Approximate values from a learned model (not first-principles results):

crystal & space group & system & functional & remark & result \\
\hline
Ti₄PbNiC₂ & P6̄m2 & - & ML-DFT-r2SCAN & - & estimated bandgap 0.00 eV \\
Cu(BrO₃)₂ & Cc & - & ML-DFT-r2SCAN & - & optical dielectric constant 3.86 \\
monolayer WSSe (Se side down) on PtTe2 & - & - & ML-r2SCAN+rVV10 with HSE06 band edges & this method failed a lab check & ΦBn 1.04 eV \\
Cs₃Th₂In₂As₆ & P1 & - & ML-DFT-r2SCAN & - & estimated bandgap 1.14 eV \\
a-YO₀.₃₃N₀.₇₈ deposited on 4H-SiC & - & - & ML-r2SCAN with hybrid band edges & a learned potential made the glass; this method failed a lab check & electron barrier from 4H-SiC into Y₁O₀.₃₃N₀.₇₈ -0.81 eV \\
(110) RbO₂Ge₂ surface & I4/mmm & - & ML-DFT-r2SCAN & - & electron work function 3.10 eV \\
CaZr₇Al₂Sn₂N₄ & P4mm & - & ML-r2SCAN, quasi-harmonic to first order & - & r²SCAN orientation-averaged coefficient of linear thermal expansion at room temperature 8.4 ppm/°C \\
HgSe & I432 & (100) surface & ML-r2SCAN+rVV10 & - & ionization energy 5.57 eV \\
rhenium & P6₃/mmc & Ir at infinite dilution & ML-DFT-r2SCAN & - & solution enthalpy referenced to the pure solute element -0.68 eV \\
Mn₃Fe₂Si₃ & P6₃/mcm & - & ML-r2SCAN, quasi-harmonic to first order & - & r²SCAN orientation-averaged coefficient of linear thermal expansion at room temperature 10.7 ppm/°C \\
MgAu2S2 & I41/amd & Au and Mg on each other's sites, charge: 0 & ML-r2SCAN+rVV10 & - & antisite pair formation energy (nearby sites) 1.42 eV \\
lanthanum borate & P2₁/m & Br-on-O substitution & ML-DD-RSH-CAM & further charges may be stable & trap level Et − Ev (+/0) 5.78 eV \\
YTa2In7 & I4/mmm & - & ML-DFT-r2SCAN & - & plasma energy ħω_p 3.77 eV \\
Pt₃Sn(111) coating on Ca-terminated CaTiO₃(010) (orthorhombic perovskite type) & - & - & ML-r2SCAN+rVV10 with HSE06 band edges & - & ΦBn 1.45 eV \\
Sr₃Ag₃SiSe₂ & P6̄2m & - & ML-DFT-r2SCAN & - & bulk modulus B 53 GPa \\
Hf3Ge2 on 6H-SiC(0001) & - & - & ML-r2SCAN with HSE06 band edges & this method failed a lab check & ΦBn 0.73 eV \\
LiMn₁₀O₂₀ & C2/c & - & ML-r2SCAN+U & - & enthalpy of formation -1.87 eV/atom \\
AuGaS2 & Cc & Be on Ga's site & ML-r2SCAN with HSE06 band edges & further charges may be stable & trap level Et − Ev (0/-) 0.12 eV \\
RbK₂ReO₄ & I4̄2m & - & ML-DFT-r2SCAN & - & hole effective mass 8.9 mₑ \\
Na₃Ga₂InO₆ & C2/m & - & ML-DFT-r2SCAN & - & me* 0.32 mₑ \\
amorphous SiO2/HfO2 with an oxide layer of 50% Ga and 50% Y & - & - & ML-DFT-r2SCAN & a learned potential made the glass; this method failed a lab check; the HfO2 is largely crystalline & gate threshold voltage shift -0.173 V \\
Sr2SnN2 & P4/mbm & - & ML-r2SCAN+rVV10 & - & enthalpy of formation -0.66 eV/atom \\
(213) KBeAlAs₂ surface & I4̄m2 & - & ML-r2SCAN+rVV10 & - & ionization energy 4.09 eV \\
K₆Na₉Li₅Fe₅H₃₀ & P3̄1c & - & ML-r2SCAN+rVV10 & - & bulk modulus B 31.2 GPa \\